Machine-learning estimates, not calculations

Compound & Space group & Case & Theory & Result \\
\hline
α-Al2O3 & R-3c & Sc on Al's site next to Zn on Al's site & estimated HSE06 & binding energy (positive if they attract) (Sc_Al(0) + Zn_Al(-1) → Sc_Al–Zn_Al(-1)) 0.11 eV \\
monoclinic HfO$_{2}$ & - & Te–Co defect pair (Te$_{O}$–Co$_{i}$) & estimated HSE06 & binding energy (positive if they attract) (between neutral defects) 0.57 eV \\
alpha-quartz SiO$_{2}$ & P3$_{2}$21, No. 154 & Zr–C defect pair (Zr$_{Si}$–C$_{i}$) & ML-estimated HSE06 & binding energy (positive if they attract) (Zr_Si(0) + C_i(+2) → Zr_Si–C_i(+2)) 0.71 eV \\
2H-AlN & - & Cl–Cl defect pair (Cl$_{i}$–Cl$_{i}$) & ML-estimated HSE06 & binding energy (positive if they attract) (Cl_i(0) + Cl_i(0) → Cl_i–Cl_i(0)) 1.49 eV \\
4H-SiC & - & H–Na defect pair (H$_{i}$–Na$_{i}$) & surrogate HSE06 & binding energy (positive if they attract) (Fermi level at the valence band's top) -0.08 eV \\